Machine-learning estimates, not calculations

{"compound": "baddeleyite-type hafnium(IV) oxide", "system": "interstitial N neighboring interstitial N", "method": "surrogate HSE06 hybrid DFT", "remark": "shallow levels aren't counted", "transition level (2+/4+) above E_v [eV]": 1.18}